Surrogate-model predictions for possibly hypothetical materials (not first-principles results).

[ML-RPBE] HfNb3C4 (space group Cmmm), (131) surface: RPBE-calculated adsorption energy E_ads for COOH = -0.57 eV
[an ML model of the study of adsorption in HSE06 (starting from r2SCAN's structures)] Ba3Pt4Zn4 (space group I-43m), (110) surface: HSE06 adsorption energy of O = -0.69 eV